Machine-learning estimates, not calculations

* P63/mcm Ti5Si3(10-10) on Fm-3m NbN(100): ML-estimated r2SCAN+rVV10 work of separation 3.6 J/m²
* hexagonal Sr3GaN3 (10-11) covered by rhombohedral Bi2Te2Se (0001): ML-estimated r2SCAN+rVV10 work of separation 0.6 J/m²
* orthorhombic cadmium diphosphide (110) covered by hafnium oxide (011) [Pbca]: ML-estimated r2SCAN+rVV10 work of separation 1.2 J/m²
* tetragonal ruthenium dioxide (100) covered by monoclinic Ta6S (10-1): ML-estimated r2SCAN+rVV10 work of separation 4.9 J/m²
* cubic aluminum arsenide (110) covered by monoclinic gallium(III) selenide (010): ML-estimated r2SCAN+rVV10 work of separation 1.3 J/m²
* tantalum nitride (10-10) [P-6m2] covered by orthorhombic titanium digermanide (010): ML-estimated r2SCAN+rVV10 work of separation 1.4 J/m²
* monoclinic yttrium oxyorthogermanate (110) covered by cubic tantalum (110): ML-estimated r2SCAN+rVV10 (remark: this method failed a lab check: work of separation) work of separation 2.6 J/m²
* tungsten (110) [Im-3m] covered by hexagonal holmium (0001): ML-estimated r2SCAN+rVV10 work of separation 3.7 J/m²
* orthorhombic Pd2B (101) covered by tetragonal Ir3Si (110): ML-estimated r2SCAN+rVV10 work of separation 4.5 J/m²
* orthorhombic neodymium gallate (100) covered by orthorhombic Ru4Si3 (001): ML-estimated r2SCAN+rVV10 (remark: this method failed a lab check: work of separation) work of separation 2.3 J/m²
* silver (001)/lithium niobate-type lithium tantalate (10−10) interface: ML-estimated r2SCAN+rVV10 (remark: this method failed a lab check: a work of adhesion's change between two substrates) work of separation 0.6 J/m²
* cubic titanium nitride (100) covered by hexagonal YCu5 (11-21): ML-estimated r2SCAN+rVV10 work of separation 1.8 J/m²
* orthorhombic platinum digermanide (110) covered by hexagonal yttrium diboride (10-11): ML-estimated r2SCAN+rVV10 work of separation 2.4 J/m²
* copper (111)/MnP-type palladium monosilicide (011) interface: ML-estimated r2SCAN+rVV10 (remark: this method has passed no lab check, and failed one on pairs that react) work of separation 2.8 J/m²
* tetragonal TaRu (110) covered by hexagonal dysprosium (10-11): ML-estimated r2SCAN+rVV10 work of separation 3.5 J/m²
* cubic iron disulfide (100) covered by rhombohedral KLaO2 (10-14): ML-estimated r2SCAN+rVV10 work of separation 0.7 J/m²
* cubic cobalt monosilicide (100) covered by tetragonal iron palladium (001): ML-estimated r2SCAN+rVV10 work of separation 4.5 J/m²
* monoclinic niobium ditelluride (20-1) covered by monoclinic Pt3Si (110): ML-estimated r2SCAN+rVV10 work of separation 1.3 J/m²
* orthorhombic ditungsten carbide (010) covered by cubic NdCd (100): ML-estimated r2SCAN+rVV10 work of separation 3.8 J/m²
* rhombohedral KPrTe2 (10-14) covered by hexagonal Ta4AlC3 (0001): ML-estimated r2SCAN+rVV10 (remark: this method failed a lab check: work of separation) work of separation 1.3 J/m²
* rhombohedral RbLaSe2 (10-14) covered by tetragonal scandium vanadate (101): ML-estimated r2SCAN+rVV10 work of separation 0.7 J/m²
* C2/m TiO(201) on Fm-3m ScSb(100): ML-estimated r2SCAN+rVV10 work of separation 1.8 J/m²
* Pm-3m KMgH3(110) on R3m BaTiO3(11-20): ML-estimated r2SCAN+rVV10 work of separation 2.1 J/m²
* cubic dirhodium phosphide (111) covered by tetragonal MnPd (001): ML-estimated r2SCAN+rVV10 work of separation 3.4 J/m²